Estimated by a model fitted to DFT

formula	functional	remark	W_sep [J/m2]
tantalum tetratelluride (100)/tantalum monoboride (010) interface	estimated r2SCAN+rVV10	-	3.1
Gd3BiO3(100)/sodium bromide (100) interface	estimated r2SCAN+rVV10	-	0.3
molybdenum monoboride (001)/holmium(0001) interface	estimated r2SCAN+rVV10	-	3.7
I4/mcm Cr5B3(101) on Fm-3m Pd(111)	estimated r2SCAN+rVV10	-	4.9
Pm-3m VIr3(110) on P21/m In6S7(101)	estimated r2SCAN+rVV10	this method failed a lab check: work of separation	2.6
Ta3AlC2(0001)/yttrium tantalate (010) interface	estimated r2SCAN+rVV10	this method failed a lab check: work of separation	1.7
trinickel silicide (111)/Bi2Te2S(0001) interface	estimated r2SCAN+rVV10	this method failed a lab check: work of separation	1.1
potassium sulfate (001)/zinc pyrovanadate (111) interface	estimated r2SCAN+rVV10	-	0.4
R-3m TlBiTe2(0001) on R-3 ZnTiO3(0001)	estimated r2SCAN+rVV10	-	0.4
NbIr(101)/AgScSe2(10-10) interface	estimated r2SCAN+rVV10	this method failed a lab check: work of separation	2.2
praseodymium scandate (001)/tetragonal lead titanate (100) interface	estimated r2SCAN+rVV10	-	2
La2TiO5(001)/boron phosphide (110) interface	estimated r2SCAN+rVV10	-	1.1
tantalum dioxide (110)/ruthenium(0001) interface	estimated r2SCAN+rVV10	-	2.1
actinium(110)/Mo3Te4(01-12) interface	estimated r2SCAN+rVV10	-	1.7
Fm-3m Co(111) on Pnnm RuP2(101)	estimated r2SCAN+rVV10	this method failed a lab check: work of separation	3.4
tetragonal molybdenum dioxide (100)/Nb2B3(010) interface	estimated r2SCAN+rVV10	-	3